TiP on Ge(110); ML-r²SCAN; γ_int: 1.37 J/m²
AlSb(001) covered by TiSi₂; ML-r²SCAN; γ_int: 1.36 J/m²
Ge(110) covered by PtTe; ML-r²SCAN; γ_int: 0.34 J/m²
ScSe on ZnO(000-1); ML-r²SCAN; γ_int: -3.93 J/m²
In₂AsP(110) covered by Lu₃Si₅; ML-r²SCAN; γ_int: 0.01 J/m²
AlGaSb₂(110) covered by Ta; ML-r²SCAN; γ_int: 0.78 J/m²
CrSi on Si(111), with segregated Ge; ML-r²SCAN; γ_int: 1.31 J/m²
SiGe(100) covered by ScNi₂Ga; ML-r²SCAN; γ_int: 0.07 J/m²